compound & symmetry & system & functional & remark & E$_{f}$(q = +1, E$_{F}$ = E$_{VBM}$) [eV] \\
\hline
arsenopyrite-type FeSbS & - & N$_\text{S}$, at the chemical potential limit most favorable to the defect & ML-r²SCAN with HSE06 band edges & further charges may be stable & 1.9 \\
Na$_{3}$CeNp$_{2}$S$_{6}$ & C2/m & V$_\text{S}$, at the chemical potential limit most favorable to the defect & ML-r²SCAN with HSE06 band edges & further charges may be stable & 0.3 \\
BaO & Fm$\bar{3}$m & La$_\text{Ba}$, at the chemical potential limit most favorable to the defect & ML-r²SCAN with HSE06 band edges & further charges may be stable & -3.5 \\
AgCuZnSnSe4 & I-4 & Al on Zn's site, in the growth that favours it most & ML-r²SCAN+rVV10 with HSE06 band edges & further charges may be stable & -0.1 \\